Output of a DFT surrogate for possibly hypothetical materials (not simulated directly).

When nickel ditelluride/1L hafnium diselenide is calculated with ML-r2SCAN+rVV10, the energy per unit area to separate the interface into unrelaxed slabs is 0.3 J m-2.
When monolayer InSe on TaN(110) is calculated with ML-r2SCAN+rVV10, the energy per unit area to separate the interface into unrelaxed slabs is 4.0 J m-2.
When cobalt disilicide (110)/1L WSSe (S side down) is calculated with ML-r2SCAN+rVV10, the energy per unit area to separate the interface into unrelaxed slabs is 0.6 J m-2.
We ran ML-r2SCAN+rVV10 on nickel monoaluminide (110)/1L molybdenum disulfide and found that its energy per unit area to separate the interface into unrelaxed slabs is 0.8 J m-2.
We ran ML-r2SCAN+rVV10 on Ta2Se/1L zirconium disulfide and found that its energy per unit area to separate the interface into unrelaxed slabs is 0.4 J m-2.
When monolayer phosphorene on RuAl(110) is calculated with ML-r2SCAN+rVV10, the energy per unit area to separate the interface into unrelaxed slabs is 3.8 J m-2.
We ran ML-r2SCAN+rVV10 on PdBi2/1L MoSi2N4 and found that its energy per unit area to separate the interface into unrelaxed slabs is 0.3 J m-2.
We ran ML-r2SCAN+rVV10 on iridium(100)/1L tin monosulfide and found that its energy per unit area to separate the interface into unrelaxed slabs is 2.9 J m-2.
We ran ML-r2SCAN+rVV10 on PtTe/1L tin diselenide and found that its energy per unit area to separate the interface into unrelaxed slabs is 0.3 J m-2.
We ran ML-r2SCAN+rVV10 on hafnium ditelluride/1L bismuth oxybromide and found that its energy per unit area to separate the interface into unrelaxed slabs is 0.2 J m-2.
When nickel(100)/1L platinum ditelluride is calculated with ML-r2SCAN+rVV10, the energy per unit area to separate the interface into unrelaxed slabs is 1.9 J m-2.
We ran ML-r2SCAN+rVV10 on zirconium silicon sulfide/1L WSSe (S side down) and found that its energy per unit area to separate the interface into unrelaxed slabs is 0.3 J m-2.
We ran ML-r2SCAN+rVV10 on palladium(111)/1L bismuth oxychloride and found that its energy per unit area to separate the interface into unrelaxed slabs is 0.6 J m-2.
We ran ML-r2SCAN+rVV10 on monolayer PtTe2 on Pd(100) and found that its energy per unit area to separate the interface into unrelaxed slabs is 2.1 J m-2.
We ran ML-r2SCAN+rVV10 on copper(100)/1L tin diselenide and found that its energy per unit area to separate the interface into unrelaxed slabs is 3.1 J m-2.
When titanium disulfide/1L tungsten diselenide is calculated with ML-r2SCAN+rVV10, the energy per unit area to separate the interface into unrelaxed slabs is 0.3 J m-2.
We ran ML-r2SCAN+rVV10 on molybdenum(111)/1L arsenene and found that its energy per unit area to separate the interface into unrelaxed slabs is 4.4 J m-2.
When monolayer Sb2Te3 on Os(10-10) is calculated with ML-r2SCAN+rVV10, the energy per unit area to separate the interface into unrelaxed slabs is 3.4 J m-2.
We ran ML-r2SCAN+rVV10 on monolayer GaTe on As(01-12) and found that its energy per unit area to separate the interface into unrelaxed slabs is 0.3 J m-2.
When AuIn2(111)/1L antimonene is calculated with ML-r2SCAN+rVV10, the energy per unit area to separate the interface into unrelaxed slabs is 0.6 J m-2.
We ran ML-r2SCAN+rVV10 on monolayer BiOI on Re(0001) and found that its energy per unit area to separate the interface into unrelaxed slabs is 0.7 J m-2.
When monolayer Bi2Se3 on Os(10-10) is calculated with ML-r2SCAN+rVV10, the energy per unit area to separate the interface into unrelaxed slabs is 4.2 J m-2.
We ran ML-r2SCAN+rVV10 on Nb2CS2/1L WSSe (Se side down) and found that its energy per unit area to separate the interface into unrelaxed slabs is 0.4 J m-2.
When monolayer GeSe on Ca2N is calculated with ML-r2SCAN+rVV10, the energy per unit area to separate the interface into unrelaxed slabs is 2.3 J m-2.
We ran ML-r2SCAN+rVV10 on cobalt(10-10)/1L h-BN and found that its energy per unit area to separate the interface into unrelaxed slabs is 0.5 J m-2.
When PdBi2/1L molybdenum diselenide is calculated with ML-r2SCAN+rVV10, the energy per unit area to separate the interface into unrelaxed slabs is 0.4 J m-2.
When rhodium(110)/1L phosphorene is calculated with ML-r2SCAN+rVV10, the energy per unit area to separate the interface into unrelaxed slabs is 5.0 J m-2.
We ran ML-r2SCAN+rVV10 on ruthenium(10-10)/1L bismuth selenide and found that its energy per unit area to separate the interface into unrelaxed slabs is 4.4 J m-2.
When niobium carbide (100)/1L gallium(II) sulfide is calculated with ML-r2SCAN+rVV10, the energy per unit area to separate the interface into unrelaxed slabs is 0.6 J m-2.
When Ti3C2Cl2/1L lead iodide is calculated with ML-r2SCAN+rVV10, the energy per unit area to separate the interface into unrelaxed slabs is 0.2 J m-2.
When monolayer InSe on TiN(100) is calculated with ML-r2SCAN+rVV10, the energy per unit area to separate the interface into unrelaxed slabs is 0.6 J m-2.
We ran ML-r2SCAN+rVV10 on rhodium(110)/1L germanium monosulfide and found that its energy per unit area to separate the interface into unrelaxed slabs is 4.4 J m-2.